Q: What does ML-DFT (r2SCAN) give for Gd2MnAl3 (No. 166)?
A: The Drude plasma frequency is 3.22 eV.

Task: estimate the ML-DFT (r2SCAN) result for VZn2Al (No. 65).
Answer: Drude plasma frequency 3.39 eV